Within ML-r2SCAN+rVV10, C13H14O3 (space group P-1) is found to have a shear modulus of 5.6 GPa. H4PdSc3 (space group P4/mmm) was studied in ML-r2SCAN, where its predicted band gap equals 0.00 eV. Within ML-r2SCAN+rVV10, TiN (001) on Ti-terminated Ti3SiC2 (0001) (remark: this method failed a lab check) is found to have an interfacial cleavage energy of 2.89 J m-2. PtSi on a c-BN (110) substrate was studied in ML-r2SCAN, where its energy per unit interface area equals 3.52 J m-2. a VTc (110)/SrAs (10-10) junction was studied in ML-r2SCAN+rVV10 (remark: this method failed a lab check), where its work of separation (WoS) equals 2.37 J m-2. Ti7Si2PdN9 (space group C2/m) was studied in ML-r2SCAN+rVV10, where its formation energy from the elements equals -1.60 eV/atom. Within ML-r2SCAN+rVV10 with HSE06 band edges, a Sr (10-10)/MgAl2O4 (100) Schottky contact (remark: this method failed a lab check) is found to have an electron injection barrier of 2.05 eV. AcNbO4 (space group P2_1/c) was studied in ML-r2SCANh, where its high-frequency relative permittivity equals 4.34.